Surrogate-model predictions

a film of cubic HfRu (110) on FeB-type zirconium monogermanide (110) was studied in estimated r2SCAN+rVV10, where its work of separation (WoS) equals 3.1 J m-2.
sodium (110) deposited on zinc fluoride (100) (rutile structure) was studied in estimated r2SCAN+rVV10 (remark: this method has passed no lab check, and failed one on pairs that react), where its interfacial cleavage energy equals 1.1 J m-2.
Within estimated r2SCAN+rVV10, a film of hexagonal magnesium (0001) on cubic aluminum arsenide (111)A (remark: this method failed a lab check: work of separation) is found to have a work of separation (WoS) of 1 J m-2.
a film of orthorhombic ditungsten carbide (101) on trigonal bismuth phosphate (0001) was studied in estimated r2SCAN+rVV10 (remark: this method failed a lab check: work of separation), where its work of separation (WoS) equals 2.3 J m-2.
Within estimated r2SCAN+rVV10, a film of L12 trinickel silicide (100) on rock-salt gadolinium antimonide (100) is found to have a work of separation (WoS) of 2.7 J m-2.
Within estimated r2SCAN+rVV10, I4/mcm Cr5B3(001) on I41/a SrWO4(001) (remark: this method failed a lab check: work of separation) is found to have a work of separation (WoS) of 2.2 J m-2.
platinum (111) deposited on aluminum fluoride (11−20) (rhombohedral trifluoride structure) was studied in estimated r2SCAN+rVV10 (remark: this method failed a lab check: a work of adhesion's change between two substrates), where its interfacial cleavage energy equals 0.3 J m-2.
Fm-3m ZrC(100) on Pnma IrSi(101) was studied in estimated r2SCAN+rVV10, where its work of separation (WoS) equals 2.9 J m-2.
Within estimated r2SCAN+rVV10, a film of orthorhombic ZrPtGe (001) on cubic aluminum phosphide (111)A (remark: this method failed a lab check: work of separation) is found to have a work of separation (WoS) of 2.6 J m-2.
Within estimated r2SCAN+rVV10, a film of orthorhombic SrSn (001) on cubic calcium (110) is found to have a work of separation (WoS) of 1.1 J m-2.
Within estimated r2SCAN+rVV10, Pnma PtSi(101) on P4/mbm YB4(100) is found to have a work of separation (WoS) of 3 J m-2.
Fm-3m TaN(100) on Pnma Cr3C2(001) was studied in estimated r2SCAN+rVV10, where its work of separation (WoS) equals 3.6 J m-2.
Within estimated r2SCAN+rVV10, a film of post-perovskite CaPtO3 (011) on cubic copper(I) bromide (100) is found to have a work of separation (WoS) of 0.9 J m-2.
Within estimated r2SCAN+rVV10, Pnma NiSi(001) on Pm-3m LuPd(110) is found to have a work of separation (WoS) of 3.1 J m-2.
Pnma BaCl2(001) on Pnma GeSe(100) was studied in estimated r2SCAN+rVV10, where its work of separation (WoS) equals 0.3 J m-2.
Within estimated r2SCAN+rVV10, a film of monoclinic Nb6C5 (11-1) on tetragonal pentavanadium trisilicide (101) is found to have a work of separation (WoS) of 4.7 J m-2.
Within estimated r2SCAN+rVV10, a film of orthorhombic dinickel germanide (001) on cubic scandium dodecaboride (110) is found to have a work of separation (WoS) of 4.4 J m-2.
P-3m1 CaZn2As2(0001) on Immm CsO(010) was studied in estimated r2SCAN+rVV10, where its work of separation (WoS) equals 0.8 J m-2.
P63/mmc TaS2(0001) on P63/mmc NiSb(10-10) was studied in estimated r2SCAN+rVV10, where its work of separation (WoS) equals 0.6 J m-2.
a film of cubic SrPd2 (100) on L-Mg2NF (001) was studied in estimated r2SCAN+rVV10 (remark: this method failed a lab check: work of separation), where its work of separation (WoS) equals 1.2 J m-2.
Within estimated r2SCAN+rVV10, Mg(0001) on NaF(110) (rock salt structure) (remark: this method failed a lab check: a work of adhesion's change between two substrates) is found to have an interfacial cleavage energy of 0.5 J m-2.
Within estimated r2SCAN+rVV10, P63/mmc Ti2AlN(0001) on Imma MgB7(001) (remark: this method failed a lab check: work of separation) is found to have a work of separation (WoS) of 4 J m-2.
Fm-3m CeO2(111) on F-43m BP(111)B was studied in estimated r2SCAN+rVV10, where its work of separation (WoS) equals 1.2 J m-2.
a film of α-Ga (111) on orthorhombic Rb2PtS2 (011) was studied in estimated r2SCAN+rVV10 (remark: this method failed a lab check: work of separation), where its work of separation (WoS) equals 0.6 J m-2.